Values estimated by a neural network for real and hypothetical materials (not first-principles results)

[ML-r²SCAN] Sc2ZnRh5B2 [C2/m]: plasma frequency = 3.16 eV
[ML-r²SCAN] NiRu4Ir4 [I4/mmm]: plasma frequency = 5.28 eV
[ML-r²SCAN] Sc6In2N5 [P63/mmc]: plasma frequency = 3.18 eV
[ML-r²SCAN] ZrCo (zirconium cobalt) [Pnnm]: plasma frequency = 2.61 eV
[ML-r²SCAN] Ba4Be10Ni5Au5 [I41/amd]: plasma frequency = 2.81 eV
[ML-r²SCAN] Sc4Au2In5 [P2/m]: plasma frequency = 3.71 eV
[ML-r²SCAN] Sr2LaBi4Ru4 [P2/m]: plasma frequency = 2.49 eV
[ML-r²SCAN] IrCdIn [Pmmm]: plasma frequency = 5.31 eV